Estimated by a model fitted to DFT

monoclinic HfO2 [P21/c], W on Hf's site next to interstitial vanadium (V, which isn't a vacancy) by surrogate HSE (remark: shallow levels aren't counted) -> transition level below conduction band (+4/+3) 3.51 eV